| Compound | Symmetry | Functional | Predicted band gap [eV] |
|---|---|---|---|
| orthorhombic Ti6MnV14Cu | Immm | ML-r²SCAN | 0.0 |